Properties predicted by machine learning:

With ML-r²SCAN, we obtain for a dilute Cr solute in Sn in Fd-3m a solution enthalpy referenced to the pure solute element of 1.8 eV. With ML-r²SCAN, we obtain for a (010)-oriented orthorhombic MnFe$_{7}$Pt$_{2}$ surface in No. 33 a γ$_{surf}$ of 2.1 J m-2. Calculations on the Cu(Re) alloy at 700 K with ML-r²SCAN yield a grain boundary segregation free energy of -0.3 eV. Calculations on amorphous As63Te37 with an ML model of a learned potential yield a density ρ of 5.2 g/cc.